At the ML-r2SCAN+rVV10 level, Pb(111) on TaN(110) (rock salt structure) (remark: this method failed a lab check) shows a work of separation of 2.0 J/m².

According to ML-r2SCAN+rVV10, the cubic perovskite-type KMgF₃(110)/Ir(001) interface (remark: this method failed a lab check) has a work of separation of 0.7 J/m².